Machine-learning estimates, not calculations

Crystal; Method; Remark; Work of separation [J/m^2]
tetragonal CuGaSe₂(110)/orthorhombic CaZrO₃(001) interface; surrogate r²SCAN+rVV10; -; 1
tetragonal MgH₂(100)/cubic GaN(100) interface; surrogate r²SCAN+rVV10; -; 3.2
P63/mmc Tc(10-11) on P42/mnm SnO2(100); surrogate r²SCAN+rVV10; this method failed a lab check: work of separation; 3.1
cubic NaCl(100)/orthorhombic BaMgF₄(010) interface; surrogate r²SCAN+rVV10; -; 0.6
trigonal HfSe₂(0001)/orthorhombic Ca₃SiO(110) interface; surrogate r²SCAN+rVV10; -; 0.9
hexagonal Ho(0001)/cubic GaN(110) interface; surrogate r²SCAN+rVV10; this method failed a lab check: work of separation; 3.1
cubic PtAl(111)/cubic Nb(110) interface; surrogate r²SCAN+rVV10; -; 4.2
SiC(111)A (F-43m)/rhombohedral KPrO₂(0001) interface; surrogate r²SCAN+rVV10; -; 0.7
Fm-3m Ag(110) on Fm-3m Ca(110); surrogate r²SCAN+rVV10; -; 2
P63mc CdS(10-10) on F-43m AlAs(111)B; surrogate r²SCAN+rVV10; -; 1.4
cubic ZrC(100)/cubic RuGe(100) interface; surrogate r²SCAN+rVV10; this method failed a lab check: work of separation; 3.2
monoclinic Nb₆C₅(021)/orthorhombic TiB(001) interface; surrogate r²SCAN+rVV10; -; 4
tetragonal In(110)/cubic LiTl(111) interface; surrogate r²SCAN+rVV10; -; 1.2
cubic Pt(111)/cubic SrF₂(111) interface; surrogate r²SCAN+rVV10; this method failed a lab check: work of separation; 0.6
Fd-3m ZnAl2O4(100) on Pm-3m ScF3(100); surrogate r²SCAN+rVV10; -; 2.5
tetragonal NbAs(101)/cubic Ag(111) interface; surrogate r²SCAN+rVV10; -; 1.9